Machine-learning estimates for real and hypothetical materials (not first-principles results):

Within ML-r2SCAN+U+rVV10, the (210) surface of KYCoBr6 in C2 is found to have a surface energy of 0.24 J/m2.